Cs$_{2}$KMg$_{2}$F$_{7}$ (I4/mmm, no. 139) by ML-r2SCAN => energy separation to the next conduction band 0.65 eV
Cs2CaPuO6 (Fm-3m) by ML-r2SCAN => energy separation to the next conduction band 0.47 eV